ML estimates for materials that may not exist (not calculations)

Ta16C7N8 (P-3m1); ML-r²SCAN; plasma frequency: 4.1 eV
CaO2Au4 (I4/mmm); ML-r2SCAN, from the Fermi surface; mean plasma frequency: 3.5 eV